Surrogate-model predictions

Q: What does surrogate r²SCAN+rVV10 give for a cubic Si(100)/cubic CdF2(111) junction?
A: The separation work is 1.34 J/m2.

Task: estimate the surrogate r²SCAN+rVV10 result for an orthorhombic PtGe(001)/bcc Na(110) junction.
Answer: separation work 1.54 J/m2

Task: estimate the surrogate r²SCAN+rVV10 result for a tetragonal InBi(001)/NaTl-type LiGa(100) junction.
Answer: separation work 0.9 J/m2

Q: What does surrogate r²SCAN+rVV10 give for a hexagonal Pd2Ge(11-21)/marcasite-type OsSb2(010) junction (remark: this method failed a lab check: work of separation)?
A: The separation work is 1.97 J/m2.

Q: What does surrogate r²SCAN+rVV10 give for a hexagonal PbI2(0001)/orthorhombic BaH2(001) junction?
A: The separation work is 0.23 J/m2.

Task: estimate the surrogate r²SCAN+rVV10 result for an orthorhombic SrNbO3(010)/fcc Pb(111) junction.
Answer: separation work 0.99 J/m2

Task: estimate the surrogate r²SCAN+rVV10 result for a hexagonal Pd2Si(11-21)/tetragonal Nb5Ge3(110) junction.
Answer: separation work 3.57 J/m2

Q: What does surrogate r²SCAN+rVV10 give for a CsCl-type TbZn(111)/rhombohedral CaCO3(0001) junction (remark: this method failed a lab check: work of separation)?
A: The separation work is 1.45 J/m2.